* Al4B6O15 (R3), substitutional gold impurity at the aluminum site: ML-HSE06 (remark: further charges may be stable) charge-state transition level (0/1−) referenced to the VBM 3.27 eV
* (100) CrTa3B7 surface (Cmcm): ML-r2SCAN surface energy 3.14 J/m²
* MgNaF3 (Pnma): ML-r2SCAN mh 9.7 mₑ
* SrPb3Sb4 (Pnma), neutral Sb vacancy, Sb-rich: ML-r2SCAN+rVV10 ΔEf 1.07 eV
* LaGaxSc1−xO3 (x = 0.75)/KNbxSb1−xO3 (x = 0.25), strained to KNb0.25Sb0.75O3 (001): an ML model of a dielectric-dependent hybrid with spin–orbit coupling (remark: this method failed a lab check) ΔEv (LaGa0.75Sc0.25O3 relative to KNb0.25Sb0.75O3) 0.49 eV
* ThNi2(10-11) on top of YAlO3(001): ML-r2SCAN+rVV10 with HSE06 band edges (remark: this method failed a lab check) Schottky barrier height for electrons 3.05 eV
* BaPtSi (P213): ML-PBEsol with spin–orbit coupling ρ(300 K) 40.3 μΩ·cm
* SnCe3O (Amm2): ML-r2SCAN compression modulus 57 GPa
* Zn in the Ir matrix (T = 400 K): ML-r2SCAN free energy of solute segregation to grain boundaries -0.34 eV
* MnCu2SbS4 (I-42m): ML-r2SCAN plasma frequency 1.67 eV
* TiMnO3 (C2/c), Mn_Ti + Ti_Mn antisite pair, charge: 0: ML-r2SCAN+U energy cost of swapping two nearby atoms 1.17 eV
* MnMg5S6 (C2/m): ML-r2SCAN+rVV10 mh 2.54 mₑ
* PrP (Fm-3m): ML-HSE06 (remark: 4f levels left out) predicted bandgap 0.00 eV
* AlGaRb2Ge4 (Cc), temperature: 300: ML-r2SCAN average lattice thermal conductivity κL at 300 K without isotope scattering (Boltzmann transport equation, r2SCAN) 1.60 W/mK
* Ga2ScAu2KS6 (P-3): ML-HSE06 high-frequency dielectric constant 5.42
* CoBaN3 (C2/m): ML-r2SCAN high-frequency dielectric constant 6.55